Surrogate-model predictions

According to ML-estimated r2SCAN+rVV10, Na₂HgO₂(110) deposited on GaAs(110) has a work of separation per unit area of 0.5 J/m^2.

According to ML-estimated r2SCAN+rVV10, P4/mmm NbIr(101) on C2/c Nb2O5(100) (remark: this method failed a lab check: work of separation) has a work of separation per unit area of 2.5 J/m^2.

According to ML-estimated r2SCAN+rVV10, hexagonal Co(101̄0) deposited on Hf₅Al₃N(101̄0) has a work of separation per unit area of 3.9 J/m^2.

According to ML-estimated r2SCAN+rVV10, Fm-3m Ag(100) on P6/mmm AlB2(10-12) has a work of separation per unit area of 2 J/m^2.

At the ML-estimated r2SCAN+rVV10 level, CsHgF₃(110) deposited on Cu₂CdSnTe₄(101) shows a work of separation per unit area of 0.9 J/m^2.

At the ML-estimated r2SCAN+rVV10 level, ScAl₃(111) deposited on NiPS₃(001) (remark: this method failed a lab check: work of separation) shows a work of separation per unit area of 0.6 J/m^2.

At the ML-estimated r2SCAN+rVV10 level, TiSi₂(001) (Cmcm) deposited on Sr₂Sn(001) (remark: this method failed a lab check: work of separation) shows a work of separation per unit area of 1.1 J/m^2.

According to ML-estimated r2SCAN+rVV10, Th(111) deposited on CaBr₂(110) (remark: this method failed a lab check: work of separation) has a work of separation per unit area of 0.5 J/m^2.

At the ML-estimated r2SCAN+rVV10 level, Fm-3m Ca(110) on Fm-3m YP(100) shows a work of separation per unit area of 1 J/m^2.

At the ML-estimated r2SCAN+rVV10 level, VP(101̄0) deposited on CoAl(100) shows a work of separation per unit area of 4.9 J/m^2.

According to ML-estimated r2SCAN+rVV10, SnTe(111) deposited on Ag₅SbS₄(010) has a work of separation per unit area of 0.4 J/m^2.

At the ML-estimated r2SCAN+rVV10 level, PtSn(101̄1) deposited on NiGe(101) shows a work of separation per unit area of 2.5 J/m^2.

According to ML-estimated r2SCAN+rVV10, K₂Te(110) deposited on Nd₂O₂Se(011̄1) has a work of separation per unit area of 0.4 J/m^2.

At the ML-estimated r2SCAN+rVV10 level, Pmmn Cu3Sn(100) on Pm-3m Pd3Sn(111) shows a work of separation per unit area of 2.9 J/m^2.

At the ML-estimated r2SCAN+rVV10 level, Al(100) deposited on BP(110) (remark: this method failed a lab check: work of separation) shows a work of separation per unit area of 1.8 J/m^2.

At the ML-estimated r2SCAN+rVV10 level, P6/mmm MgB2(10-11) on P63/mmc Ti(10-10) shows a work of separation per unit area of 3.9 J/m^2.

At the ML-estimated r2SCAN+rVV10 level, Ti₂O(0001) deposited on LiGa(111) shows a work of separation per unit area of 2.1 J/m^2.

At the ML-estimated r2SCAN+rVV10 level, P6/mmm LaCu2(10-11) on Pnnm FeAs2(010) (remark: this method failed a lab check: work of separation) shows a work of separation per unit area of 2.3 J/m^2.

According to ML-estimated r2SCAN+rVV10, Ca₃PN(100) deposited on Sr₄P₂O(001) has a work of separation per unit area of 1 J/m^2.

According to ML-estimated r2SCAN+rVV10, Ag(111) deposited on monoclinic HfZrO₄(102) [ferroelectric hafnia (210)] (remark: this method failed a lab check: work of separation) has a work of separation per unit area of 0.9 J/m^2.

According to ML-estimated r2SCAN+rVV10, HfSe₃(101) deposited on LiBr(100) has a work of separation per unit area of 0.3 J/m^2.

According to ML-estimated r2SCAN+rVV10, CuSe₂(101) deposited on Ba₂NF(101̄4) (remark: this method failed a lab check: work of separation) has a work of separation per unit area of 1.1 J/m^2.

According to ML-estimated r2SCAN+rVV10, BaS₃(100) deposited on Y₂SiO₅(101̄) has a work of separation per unit area of 0.7 J/m^2.

According to ML-estimated r2SCAN+rVV10, R-3m Ti8C5(0001) on Fm-3m YSb(100) has a work of separation per unit area of 2.5 J/m^2.